Estimated by a model fitted to DFT

compound & space group & system & theory & result \\
\hline
3C-SiC & - & As$_{\mathrm{C}}$-Sb$_{\mathrm{Si}}$ complex & ML-predicted HSE & binding energy (positive if they attract) (Fermi level at the conduction band's bottom) -0.65 eV \\
monoclinic HfO2 & P21/c & Na on Hf's site next to a vacancy of Hf & ML-HSE & binding energy (positive if they attract) (Na_Hf(-3) + v_Hf(0) → Na_Hf–v_Hf(-3)) 1.01 eV \\
wurtzite GaN & - & Ta$_{\mathrm{Ga}}$-Vac$_{\mathrm{N}}$ complex & estimated HSE & binding energy (positive if they attract) (between neutral defects) 2.11 eV \\